| Formula | Method | Remark | Predicted Tauc gap [eV] |
|---|---|---|---|
| a-Si0.46Sn0.38Zn0.16Ox | ML-r2SCAN with HSE06's shift | a learned potential made the glass; this method failed a lab check | 3.50 |
| amorphous Ga22Ge25S53 | ML-r2SCAN with HSE06's shift | a learned potential made the glass; this method failed a lab check | 1.36 |
| amorphous Si56Zr44 oxide | ML-r2SCAN with HSE06's shift | a learned potential made the glass; this method failed a lab check | 5.66 |
| amorphous Zr53Si47 oxynitride with 50% N | ML-r2SCAN with HSE06's shift | a learned potential made the glass; this method failed a lab check | 3.47 |
| a-Al0.57Ti0.43Ox | ML-r2SCAN with HSE06's shift | a learned potential made the glass; this method failed a lab check | 4.23 |
| a-Ta0.46Ti0.33Nb0.21Ox | ML-r2SCAN with HSE06's shift | a learned potential made the glass; this method failed a lab check | 4.24 |
| a-Nb–Te–Se (3 at.% Nb, 48 at.% Te and 49 at.% Se) | ML-r2SCAN with HSE06's shift | a learned potential made the glass; this method failed a lab check | 0.70 |
| amorphous Al74Zr14Si12 oxide | ML-r2SCAN with HSE06's shift | a learned potential made the glass; this method failed a lab check | 5.67 |
| a-Zr0.48Sn0.29Zn0.12Si0.11Ox | ML-r2SCAN with HSE06's shift | a learned potential made the glass; this method failed a lab check | 4.29 |
| a-Hf-Lu-Sr-O-N (cation ratio Hf:Lu:Sr = 85:10:5, N/(N+O) = 0.22) | ML-r2SCAN with HSE06's shift | a learned potential made the glass; this method failed a lab check | 3.88 |
| amorphous Fe75Te22Hf3 oxide | ML-r2SCAN with HSE06's shift | a learned potential made the glass; this method failed a lab check | 3.71 |
| a-Lu0.65Ta0.35Ox | ML-r2SCAN with HSE06's shift | a learned potential made the glass; this method failed a lab check | 5.01 |
| a-YTiOx (Y:Ti = 91:9) | ML-r2SCAN with HSE06's shift | a learned potential made the glass; this method failed a lab check | 4.65 |
| a-Hf0.65Y0.26Sr0.09Ox | ML-r2SCAN with HSE06's shift | a learned potential made the glass; this method failed a lab check | 5.51 |
| a-Zn0.75Ge0.25Ox | ML-r2SCAN with HSE06's shift | a learned potential made the glass; this method failed a lab check | 2.74 |
| amorphous Si77Sr23 oxynitride with 43% N | ML-r2SCAN with HSE06's shift | a learned potential made the glass; this method failed a lab check | 5.05 |
| amorphous Ge23S49Te28 | ML-r2SCAN with HSE06's shift | a learned potential made the glass; this method failed a lab check | 1.23 |
| amorphous Hf71Te29 oxide | ML-r2SCAN with HSE06's shift | a learned potential made the glass; this method failed a lab check | 4.10 |
| a-SiKOx (Si:K = 97:3) | ML-r2SCAN with HSE06's shift | a learned potential made the glass; this method failed a lab check | 7.88 |
| a-In–Si–Te–S (16 at.% In, 35 at.% Si, 27 at.% Te and 22 at.% S) | ML-r2SCAN with HSE06's shift | a learned potential made the glass; this method failed a lab check | 1.07 |
| amorphous Y43Hf20Si19Ti18 oxide | ML-r2SCAN with HSE06's shift | a learned potential made the glass; this method failed a lab check | 4.55 |
| a-Nb0.57Bi0.43Ox | ML-r2SCAN with HSE06's shift | a learned potential made the glass; this method failed a lab check | 3.80 |
| amorphous N oxynitride with 30% N | ML-r2SCAN with HSE06's shift | a learned potential made the glass; this method failed a lab check | 4.33 |
| a-Si0.69La0.31Ox | ML-r2SCAN with HSE06's shift | a learned potential made the glass; this method failed a lab check | 6.53 |
| a-P0.54B0.33Na0.13Ox | ML-r2SCAN with HSE06's shift | a learned potential made the glass; this method failed a lab check | 7.54 |
| amorphous Y51Hf33Ta16 oxide | ML-r2SCAN with HSE06's shift | a learned potential made the glass; this method failed a lab check | 5.13 |
| amorphous As49B29Y22 oxide | ML-r2SCAN with HSE06's shift | a learned potential made the glass; this method failed a lab check | 5.23 |
| a-Ti0.53La0.4Zr0.07Ox | ML-r2SCAN with HSE06's shift | a learned potential made the glass; this method failed a lab check | 4.44 |
| a-Si0.52La0.29Zr0.19Ox | ML-r2SCAN with HSE06's shift | a learned potential made the glass; this method failed a lab check | 5.88 |
| a-Sn–Ge–Sb–Te (4 at.% Sn, 71 at.% Ge, 10 at.% Sb and 15 at.% Te) | ML-r2SCAN with HSE06's shift | a learned potential made the glass; this method failed a lab check | 0.27 |
| a-La0.65Hf0.24Al0.11Ox | ML-r2SCAN with HSE06's shift | a learned potential made the glass; this method failed a lab check | 5.30 |
| amorphous Si43B29Al15Ca13 oxide | ML-r2SCAN with HSE06's shift | a learned potential made the glass; this method failed a lab check | 7.10 |